monoclinic V3IS7 in Cm; ML-r²SCAN+U+rVV10; electron density of states mass 4 m_e
C16H13IN2O4S in P-1; ML-r²SCAN+rVV10; electron density of states mass 8 m_e
monoclinic BaCdMo2O8 in C2/c; ML-r²SCAN; electron density of states mass 6 m_e
monoclinic Ag2AuNpO6 in C2/m; ML-r²SCAN; electron density of states mass 8 m_e